Surrogate-model predictions

## cubic Co2MnSi (111) on a FeB-type ZrGe (001) substrate
surrogate r2SCAN+rVV10 results
interfacial work of separation: 4.08 J/m2

## P63/mmc Ta2GaC(0001) on P4/nmm ThOTe(001)
surrogate r2SCAN+rVV10 results
remark: this method failed a lab check: work of separation
interfacial work of separation: 1.48 J/m2

## I-43d Y2C3(110) on P63/mmc Zn(0001)
surrogate r2SCAN+rVV10 results
interfacial work of separation: 1.81 J/m2

## cubic BaMoO3 (100) on a cubic NaBr (110) substrate
surrogate r2SCAN+rVV10 results
remark: this method failed a lab check: work of separation
interfacial work of separation: 0.86 J/m2

## Fm-3m TiC(100) on Pnma TiSi(210)
surrogate r2SCAN+rVV10 results
interfacial work of separation: 2.3 J/m2

## hexagonal Mg (10-10) on a rhombohedral Ni3C (01-12) substrate
surrogate r2SCAN+rVV10 results
interfacial work of separation: 3.14 J/m2

## cubic BAs (110) on a rhombohedral RhF3 (10-14) substrate
surrogate r2SCAN+rVV10 results
interfacial work of separation: 2.45 J/m2

## orthorhombic MgTi2O5 (001) on a monoclinic HfO2 (10-1) substrate
surrogate r2SCAN+rVV10 results
interfacial work of separation: 1.68 J/m2

## Ir(001) on Ni2B(101) (CuAl2 structure)
surrogate r2SCAN+rVV10 results
remark: this method has passed no lab check, and failed one on pairs that react
interfacial work of separation: 4.94 J/m2

## orthorhombic Rh2S3 (001) on a cubic CsAu (110) substrate
surrogate r2SCAN+rVV10 results
interfacial work of separation: 0.98 J/m2

## antifluorite Rh2P (111) on a MAX-phase Ti2GaN (0001) substrate
surrogate r2SCAN+rVV10 results
interfacial work of separation: 4.58 J/m2

## cubic YSb (100) on a cubic GaAs (110) substrate
surrogate r2SCAN+rVV10 results
remark: this method failed a lab check: work of separation
interfacial work of separation: 0.5 J/m2

## cubic Sc3InN (100) on a fcc Ni (111) substrate
surrogate r2SCAN+rVV10 results
interfacial work of separation: 3.65 J/m2

## cubic PbTiO3 (110) on a trigonal Si3N4 (10-10) substrate
surrogate r2SCAN+rVV10 results
interfacial work of separation: 3.22 J/m2

## trigonal Ni2In3 (01-11) on a cubic LaZn (110) substrate
surrogate r2SCAN+rVV10 results
interfacial work of separation: 2.14 J/m2

## monoclinic Ni3Sn4 (100) on a TiO2 (112) (I41/amd) substrate
surrogate r2SCAN+rVV10 results
remark: this method failed a lab check: work of separation
interfacial work of separation: 1.11 J/m2